C6H14N4O2 (P-1) by ML-r2SCAN+rVV10 → shear modulus of elasticity 7 GPa
In$_{4}$Nb$_{3}$O$_{6}$ (P2$_{1}$/m) by ML-r2SCAN+rVV10 → predicted band-gap energy 0.0 eV
InBAs2 (R3m), In vacancy, in the growth that favours it most by ML-r2SCAN+rVV10 with HSE06 band edges (remark: further charges may be stable) → E$_{form}$ (E$_{F}$ at midgap) 1.7 eV
Rh, dilute Fe solute by ML-r2SCAN → solution energy relative to the elemental solute -0.4 eV
ZnSbAsO4 (P1) by ML-r2SCAN+rVV10 → bulk modulus B$_{0}$ 39 GPa
silver(001) on top of lithiophosphate-structured lithium phosphate (110) by ML-r2SCAN+rVV10 with HSE06 band edges → barrier height Φ$_{Bn}$ 4.6 eV
single-layer MoSSe (S side down) contacted by yttrium(0001) by ML-r2SCAN+rVV10 with HSE06 band edges (remark: this method failed a lab check) → barrier height Φ$_{Bn}$ 0.6 eV
Mn(SH)$_{2}$ (2L) by ML-r2SCAN+rVV10 (remark: this method failed a lab check) → separation work 0.36 J m⁻²